compound, symmetry, method, result
CH10FeFN2O6P2, Cmcm, ML-r2SCAN, r2SCAN gap without the coupling 2.30 eV
LaZn3, Pnma, ML-r2SCAN, sunlight absorbed by an opaque piece 38.2 %
Mn7Sn7HgBiSe16, R-3m, ML-r2SCAN+rVV10, Debye temperature of the mean phonon frequency 208 K
Al2GaZn, Amm2, ML-r2SCAN, resistivity times mean free path along best axis 6.70 ×10⁻¹⁶ Ω m²